Rough figures, taken from calculations and perturbed at random.

Applied to the interface of Al0.5625Ga0.4375As with In0.625Ga0.375P, coherently strained to (001)-oriented GaAs, approximate HSE06 + spin-orbit coupling gives the barrier height for electrons going from Al0.5625Ga0.4375As to In0.625Ga0.375P as -0.40 eV.
The barrier height for electrons going from In0.4375Ga0.5625Sb to InAs that approximate HSE06 + spin-orbit coupling assigns to the interface of In0.4375Ga0.5625Sb with InAs, coherently strained to (110)-oriented InAs is -0.8 eV.
The approximate HSE06 + spin-orbit coupling functional places the barrier height for electrons going from In0.375Al0.625N to In0.1875Ga0.8125N for the interface of In0.375Al0.625N with In0.1875Ga0.8125N, coherently strained to (0001)-oriented GaN at -0.1 eV.
Note on the interface of LaAlO3 with SrTiO3, coherently strained to (001)-oriented LaAlO3 (remark: this method failed a lab check: barrier for electrons): barrier height for electrons going from LaAlO3 to SrTiO3 with approximate dielectric-dependent hybrid + spin-orbit coupling is -1.9 eV.
This section concerns the interface of Hg0.5Zn0.5S with Hg0.25Zn0.5Cd0.25S, coherently strained to (001)-oriented ZnSe, whose barrier height for electrons going from Hg0.5Zn0.5S to Hg0.25Zn0.5Cd0.25S in approximate HSE06 + spin-orbit coupling is 0.4 eV.
The approximate HSE06 + spin-orbit coupling number for the barrier height for electrons going from In0.25Ga0.75P to Al0.9375Ga0.0625As of the interface of In0.25Ga0.75P with Al0.9375Ga0.0625As, coherently strained to (001)-oriented GaAs is -0.4 eV.
With the approximate HSE06 + spin-orbit coupling functional, the barrier height for electrons going from Al0.5Ga0.5As to Al0.9375Ga0.0625As for the interface of Al0.5Ga0.5As with Al0.9375Ga0.0625As, coherently strained to (001)-oriented GaAs works out to about -0.2 eV.
The approximate HSE06 + spin-orbit coupling barrier height for electrons going from In0.625Ga0.375P to Si0.03125Ge0.96875 for the interface of In0.625Ga0.375P with Si0.03125Ge0.96875, coherently strained to (110)-oriented GaAs (remark: this method failed a lab check: barrier for electrons) is about -0.2 eV.
What does approximate HSE06 + spin-orbit coupling give for the barrier height for electrons going from Al0.8125Ga0.1875P to AlP of Al0.8125Ga0.1875P/AlP on Al0.6875Ga0.3125P(001)? -0.17 eV.
Checked the approximate HSE06 + spin-orbit coupling barrier height for electrons going from In0.625Al0.375As to In0.375Al0.625As0.6875Sb0.3125 for In0.625Al0.375As/In0.375Al0.625As0.6875Sb0.3125 on InP(001) and got 0.4 eV.
The approximate HSE06 + spin-orbit coupling prediction for the barrier height for electrons going from AlAs0.3125Sb0.6875 to InAs of the interface of AlAs0.3125Sb0.6875 with InAs, coherently strained to (001)-oriented InP is -1.07 eV.
The table lists the approximate HSE06 + spin-orbit coupling barrier height for electrons going from Cd0.5Mg0.5Te to MgTe for Cd0.5Mg0.5Te/MgTe on MgTe(001) as about 0.74 eV.
Approximate HSE06 + spin-orbit coupling predicts the barrier height for electrons going from Hg0.375Zn0.625S to Ge for the interface of Hg0.375Zn0.625S with Ge, coherently strained to (110)-oriented Ge (remark: this method failed a lab check: barrier for electrons) to be about 0.66 eV.
The approximate HSE06 + spin-orbit coupling number for the barrier height for electrons going from Al0.375Ga0.625As0.8125Sb0.1875 to GaAs0.6875Sb0.3125 of Al0.375Ga0.625As0.8125Sb0.1875/GaAs0.6875Sb0.3125 on GaAs(001) is about -0.06 eV.
